Values estimated by a neural network for materials that may not exist

We ran ML-r²SCAN with HSE06 band edges on a native Y interstitial (Y(i)) in AgYS2 (space group No. 166) (in the growth that favours it most) (remark: further charges may be stable) and found that its ΔH_f (E_F = E_VBM + E_g/2) is 3.98 eV. We ran ML-HSE06+SOC on the In0.25Al0.4375Ga0.3125N–InxAl1−xN (x = 0.125) heterointerface grown on Cd0.0625Zn0.9375O(10−10) (remark: this method failed a lab check) and found that its valence band offset of In0.25Al0.4375Ga0.3125N with respect to In0.125Al0.875N is 0.25 eV. We ran ML-DFT-HSE06 on NaMn4Cr2Si2O14 (space group No. 15) and found that its high-frequency dielectric constant ε_∞ is 4.42. We ran ML-DFT-PBEsol on a neutral Bi vacancy defect (Vac(Bi)) in La3AgBi3 (space group No. 12) (Bi-rich) and found that its formation enthalpy is 2.54 eV. When CsTiSbO4 (space group P21/m) is calculated with ML-DFT-r2SCAN, the hole effective mass m_p* is 2.70 m_0. We ran ML-r²SCAN with HSE06 band edges on CuAl2 on AlP(110) (remark: this method failed a lab check) and found that its electron barrier height is 0.75 eV. When a LaRhO3(001)/GaAs(100) junction, fit 2 is calculated with ML-r²SCAN+rVV10 (remark: this method failed a lab check), the work of separation is 1.69 J/m2. When EuSn22TaO48 (space group No. 35) is calculated with ML-DFT-HSE06, the predicted bandgap energy is 2.84 eV. When amorphous Ge18Se71Te11 is calculated with ML-DFT-r2SCAN (remark: a learned potential made the glass), the static dielectric constant ε_0 is 9.9. When a film of Xe(111) on RbTmS2(10-14) is calculated with ML-r²SCAN+rVV10 with HSE06 band edges (remark: 4f levels left out), the valence band offset of Xe with respect to RbTmS2 is -3.10 eV. When the BaRuInP(112) surface (space group No. 119) is calculated with ML-r²SCAN+rVV10, the surface energy γ is 0.76 J/m2. We ran ML-r²SCAN+rVV10 on a CdO(100)/cubic ZrO2(111) junction (remark: this method failed a lab check) and found that its work of separation is 1.16 J/m2.